| Crystal | Space group | Method | Interband part of Im ε(ω) at a photon energy of 0.75 eV |
|---|---|---|---|
| tetragonal LaCu2In | P4/mmm | ML-r²SCAN | 41 |
| monoclinic Pd8Ge2P | C2/m | ML-r²SCAN | 37 |
| tetragonal Sc2Bi | I4/mmm | ML-r²SCAN | 21 |
| ZrWAl6 | P4/mmm | ML-r²SCAN | 20 |
| tetragonal OsIrZnAl2 | P4mm | ML-r²SCAN | 7 |
| monoclinic MgAuSnAl | Pm | ML-r²SCAN | 34 |
| orthorhombic Zr2AgAu | Pmma | ML-r²SCAN | 16 |
| tetragonal Ca7Bi3As2 | I4/mmm | ML-r2SCAN+rVV10 | 7 |
| Pd5Cu4 | I4/mmm | ML-r²SCAN | 41 |
| RhPtBi4 | P4/mmm | ML-r²SCAN | 39 |
| Ca2IrPdN | P4/mmm | ML-r²SCAN | 33 |
| orthorhombic SPtZnIn3 | Pmma | ML-r²SCAN | 29 |
| tetragonal CeGdGe2RuN | P4/nmm | ML-r²SCAN | 25 |
| orthorhombic Hf4Mn4CuSiBi | Pmmm | ML-r²SCAN | 40 |
| Ta6TiSi | Pm-3 | ML-r²SCAN | 71 |
| monoclinic Ba2YMg2Au4 | C2/m | ML-r2SCAN+rVV10 | 48 |
| tetragonal Zr2ZnNi3Ge2 | I-4m2 | ML-r²SCAN | 27 |
| monoclinic TiPd2Au2 | C2/m | ML-r²SCAN | 28 |
| hexagonal Ni5Zn | P-62m | ML-r²SCAN | 52 |
| La6Y2GaGe2P4 | Pmm2 | ML-r2SCAN+rVV10 | 17 |
| cubic SrNi2 | Fd-3m | ML-r²SCAN | 48 |
| tetragonal Mg9TiGa6MoPt4 | P4mm | ML-r²SCAN | 50 |
| monoclinic Ag5SeS6 | C2/m | ML-r²SCAN | 37 |
| rhombohedral O3Te8 | R-3 | ML-r2SCAN+rVV10 | 26 |